Estimates, from a fitted model

compound | ML-estimated refractive index n
Er2Zn2GeH4O7, 1.89
Pr2H8S3Cl2O12, 1.66
Li2Eu4CrO10, 2.14
Cu0.04Li0.96GaO2, 1.75
Zn0.986B0.0604Te0.6946Sb0.259 (No. 216), 3.15
Tb1.8Pr0.2FeCoO6, 2.35
BaZrSe3, 3.30
B0.95Ga0.05O3H3 (P-1), 1.45